Estimates for ideal, clean interfaces

compound	theory	remark	work of separation [J m⁻²]
hexagonal PtSn (10-10) on top of tetragonal BiOCl (001)	ML-predicted r2SCAN+rVV10	this method failed a lab check: work of separation	0.31
cubic NiAl (110) on top of SiO2 (001) [I-42d]	ML-predicted r2SCAN+rVV10	this method failed a lab check: work of separation	1.85
CrSi2-type TaGe2 (0001) on top of SiO2 (101) [P4_12_12]	ML-predicted r2SCAN+rVV10	this method failed a lab check: work of separation	2.59
Pnma HfSi(110) on F-43m BN(100)	ML-predicted r2SCAN+rVV10	this method failed a lab check: work of separation	2.48
RuAl(110) on SnO2-ended BaSnO3(001) (cubic perovskite structure)	ML-predicted r2SCAN+rVV10	this method failed a lab check: a work of adhesion's change between two substrates	2.18
P4/mmm BaNb4O6(001) on F-43m GaAs(110)	ML-predicted r2SCAN+rVV10	this method failed a lab check: work of separation	0.67
cubic ZnSe2 (100) on top of cubic LaP (100)	ML-predicted r2SCAN+rVV10	-	1.58
P4132 Ta3Al2C(110) on Fm-3m Rb2PbCl6(110)	ML-predicted r2SCAN+rVV10	this method failed a lab check: work of separation	1.99
Pb(001) on Mo-ended MoB2(0001) (rhombohedral MoB2 structure)	ML-predicted r2SCAN+rVV10	this method has passed no lab check, and failed one on pairs that react	2.36
D03-ordered Fe3Al (110) on top of orthorhombic LaScO3 (001)	ML-predicted r2SCAN+rVV10	this method failed a lab check: work of separation	1.81
body-centered cubic Mo (110) on top of cubic KMgF3 (100)	ML-predicted r2SCAN+rVV10	this method failed a lab check: work of separation	0.56
body-centered cubic Ta (110) on top of rhombohedral NdAlO3 (11-20)	ML-predicted r2SCAN+rVV10	this method failed a lab check: work of separation	2.31
cubic Cu3TaSe4 (110) on top of monoclinic Pb2O3 (100)	ML-predicted r2SCAN+rVV10	-	0.85
rhombohedral AlF3 (01-12) on top of chalcopyrite CuBS2 (101)	ML-predicted r2SCAN+rVV10	-	0.46
cubic MgTe2 (100) on top of cubic Sc4C3 (100)	ML-predicted r2SCAN+rVV10	-	2.3
F-43m GaP(110) on Pnna SnWO4(010)	ML-predicted r2SCAN+rVV10	-	0.4
body-centered cubic W (111) on top of tetragonal Ni3P (110)	ML-predicted r2SCAN+rVV10	-	4.34
Pt (111)/AlF3 (11−20) interface	ML-predicted r2SCAN+rVV10	this method failed a lab check: a work of adhesion's change between two substrates	0.32
tetragonal Sn (100) on top of tetragonal ZrH2 (101)	ML-predicted r2SCAN+rVV10	-	1.52
P21/m HfTe3(001) on Fm-3m Co2MnAl(100)	ML-predicted r2SCAN+rVV10	-	1.81
cubic Ba3SnO (100) on top of orthorhombic Ru2Si (100)	ML-predicted r2SCAN+rVV10	-	2.65
CrB-type TaB (010) on top of cubic CdS (110)	ML-predicted r2SCAN+rVV10	this method failed a lab check: work of separation	2.31
R3m NiS(10-11) on I41/amd Mo2N(001)	ML-predicted r2SCAN+rVV10	-	2.34
hexagonal Hf (10-11) on top of cubic MgAu (100)	ML-predicted r2SCAN+rVV10	-	3.4